Estimates from a network trained on simulations for materials that may not exist:

Compound, Space group, Theory, Minimum unscreened plasma frequency [eV]
tetragonal AgPd9V2, No. 123, ML-DFT-r2SCAN, 2.05
orthorhombic CuCa2Si3, No. 69, ML-DFT-r2SCAN, 1.57
orthorhombic AlZn2YRh2Ti3, No. 38, ML-DFT-r2SCAN, 1.75
tetragonal AlNiPt2, No. 123, ML-DFT-r2SCAN, 4.09
hexagonal Ni2Ge3S, No. 191, ML-DFT-r2SCAN, 3.96
hexagonal SnCaLi, No. 187, ML-DFT-r2SCAN, 1.93
hexagonal Al3Ag2La, No. 191, ML-DFT-r2SCAN, 4.47
hexagonal GaCoCa4P2, No. 187, ML-DFT-r2SCAN, 0.47